ML-HSE06 predicts that substitutional Zn on the Al site in triclinic Al$_6$O$_8$(O$_2$) (space group #2) (remark: further charges may be stable) has a transition level ε(1−/0) measured from the VBM of 1.0 eV. ML-r2SCAN with HSE06 band edges gives substitutional In on the Na site in trigonal RbNaZn$_2$P$_2$ (space group #164) (remark: further charges may be stable) a transition level ε(1−/0) measured from the VBM of 1.5 eV.